{"compound": "P63/mmc Ti(10-11) on P63/mmc MoTe2(0001)", "method": "ML-r²SCAN+rVV10 with HSE06 band edges", "remark": "this method failed a lab check", "electron barrier [eV]": 0.45}
{"compound": "WGe2/Cd2SeTe(001)", "method": "ML-r²SCAN with HSE06 band edges", "remark": "this method failed a lab check", "electron barrier [eV]": 0.06}
{"compound": "YZn/Si(001), with P segregation", "method": "ML-r²SCAN with HSE06 band edges", "remark": "this method failed a lab check", "electron barrier [eV]": 0.17}
{"compound": "melt-quenched amorphous 47.6Al2O3-41.3SiO2-11.1Y2O3 (mol%)", "method": "ML-DFT-r2SCAN", "remark": "a learned potential made the glass", "estimated gap with tail states [eV]": 4.42}